ML estimates (not simulated directly):

We ran ML-r2SCAN+rVV10 with HSE06 band edges on F-43m AlSb(100) on Pnma Sb2S3(100) and found that its valence band offset ΔE_v (positive if lower in the substrate) is 1.07 eV.
When LiNb2In2O8 (P21/c) is calculated with ML-HSE06, the predicted band gap E_g is 1.42 eV.
When amorphous Mg0.8Ga0.2O1.1 on Ge is calculated with ML-r2SCAN with hybrid band edges (remark: a learned potential made the glass; this method failed a lab check), the conduction band offset ΔE_c (positive if lower in the semiconductor) is 1.83 eV.
When Ba3Ca3Ag2Hg2Bi4As2 (Cmc2_1) (calculated at 300 K) is calculated with ML-r2SCAN+rVV10, the phonon thermal conductivity of the isotopically pure crystal is 0.67 W m-1 K-1.